Compound; Symmetry; System; Theory; Remark; Result
CdP8N14; Cmce; -; ML-r2SCAN+rVV10; -; mean electron effective mass 0.93 m_e
PdSc32Se32S15; Cm; at 300 K; ML-r2SCAN+rVV10; -; isotopically pure lattice thermal conductivity 2.47 W/(m K)
Ba2TiO4(10-1) on a SiC2N4(110) substrate, lattice match 2; -; -; ML-r2SCAN+rVV10; this method failed a lab check; work of separation 0.82 J/m²
LuSc3Fe2C8; Ibam; -; ML-r2SCAN; -; formation energy -0.37 eV/atom